ML estimates for materials that may not exist (not calculations).

According to ML-r2SCAN, Zr5Ti2O2 (Cmce) has an absorption of a small sphere in water (400 to 700 nm) of 14.1 μm²/μm³.
At the ML-r2SCAN level, Ag4Pd2Ga (P3m1) shows an absorption of a small sphere in water (400 to 700 nm) of 28.0 μm²/μm³.
At the ML-r2SCAN level, La4CaIn3 (I4/mmm) shows an absorption of a small sphere in water (400 to 700 nm) of 19.7 μm²/μm³.
At the ML-r2SCAN level, Ca4CoB8Ru8N3 (Cm) shows an absorption of a small sphere in water (400 to 700 nm) of 16.5 μm²/μm³.
According to ML-r2SCAN, MgPd4 (Immm) has an absorption of a small sphere in water (400 to 700 nm) of 17.4 μm²/μm³.
According to ML-r2SCAN, Ac3YH12Pd5 (Ibca) has an absorption of a small sphere in water (400 to 700 nm) of 22.1 μm²/μm³.
According to ML-r2SCAN, Ca3LaNp4Al2 (Pmm2) has an absorption of a small sphere in water (400 to 700 nm) of 18.3 μm²/μm³.
According to ML-r2SCAN, RhIrSi2 (P21/m) has an absorption of a small sphere in water (400 to 700 nm) of 8.91 μm²/μm³.
According to ML-r2SCAN+rVV10, CuGe3Se4 (R-3m) has an absorption of a small sphere in water (400 to 700 nm) of 8.11 μm²/μm³.
At the ML-r2SCAN level, Sc3Ge2 (I-42d) shows an absorption of a small sphere in water (400 to 700 nm) of 15.1 μm²/μm³.
According to ML-r2SCAN, CuAu7Ga2Sb2 (I4/mmm) has an absorption of a small sphere in water (400 to 700 nm) of 16.2 μm²/μm³.
At the ML-r2SCAN level, Mg4Sb2P2Ir3 (Pbam) shows an absorption of a small sphere in water (400 to 700 nm) of 14.1 μm²/μm³.
At the ML-r2SCAN level, Hf2MoZr3 (R-3m) shows an absorption of a small sphere in water (400 to 700 nm) of 11.9 μm²/μm³.
At the ML-r2SCAN level, NdPd2Bi2 (P4/nmm) shows an absorption of a small sphere in water (400 to 700 nm) of 17.6 μm²/μm³.
At the ML-r2SCAN level, Ba2LaCaPt (P4/n) shows an absorption of a small sphere in water (400 to 700 nm) of 40.1 μm²/μm³.
According to ML-r2SCAN+rVV10, Zn3Bi2O (Cmcm) has an absorption of a small sphere in water (400 to 700 nm) of 13.4 μm²/μm³.
At the ML-r2SCAN level, Ba6PdP5 (Cmmm) shows an absorption of a small sphere in water (400 to 700 nm) of 11.7 μm²/μm³.
According to ML-r2SCAN, YCdCuSi2 (P4/nmm) has an absorption of a small sphere in water (400 to 700 nm) of 11.8 μm²/μm³.
At the ML-r2SCAN level, Si2Te3 (R-3m) shows an absorption of a small sphere in water (400 to 700 nm) of 8.47 μm²/μm³.
At the ML-r2SCAN level, ZnTiCu4Al2 (P4/mmm) shows an absorption of a small sphere in water (400 to 700 nm) of 13.3 μm²/μm³.
At the ML-r2SCAN level, Ti2VPtAs (P4/mmm) shows an absorption of a small sphere in water (400 to 700 nm) of 11.9 μm²/μm³.
At the ML-r2SCAN level, FeMo6 (I4/mmm) shows an absorption of a small sphere in water (400 to 700 nm) of 9.03 μm²/μm³.
At the ML-r2SCAN level, Ca2YGe4 (Immm) shows an absorption of a small sphere in water (400 to 700 nm) of 12.7 μm²/μm³.
At the ML-r2SCAN level, HfIn5Co3Sn10 (P4/mmm) shows an absorption of a small sphere in water (400 to 700 nm) of 9.6 μm²/μm³.
According to ML-r2SCAN+rVV10, Y3TeS3 (Pmma) has an absorption of a small sphere in water (400 to 700 nm) of 4.61 μm²/μm³.
According to ML-r2SCAN, SrCrPtAs2 (I-4m2) has an absorption of a small sphere in water (400 to 700 nm) of 14.5 μm²/μm³.
At the ML-r2SCAN level, ScVB4 (R3) shows an absorption of a small sphere in water (400 to 700 nm) of 13.9 μm²/μm³.
At the ML-r2SCAN level, Zr2Ni3PtSi4 (P-4m2) shows an absorption of a small sphere in water (400 to 700 nm) of 12.5 μm²/μm³.
According to ML-r2SCAN, Hf3Mo2Al (P-3m1) has an absorption of a small sphere in water (400 to 700 nm) of 11.9 μm²/μm³.
At the ML-r2SCAN level, ZrMgNi4 (F-43m) shows an absorption of a small sphere in water (400 to 700 nm) of 16.7 μm²/μm³.
At the ML-r2SCAN level, Ca12Zn6Sn (Im-3) shows an absorption of a small sphere in water (400 to 700 nm) of 38.1 μm²/μm³.
According to ML-r2SCAN, La2CuPd3Si4 (P-4m2) has an absorption of a small sphere in water (400 to 700 nm) of 21.4 μm²/μm³.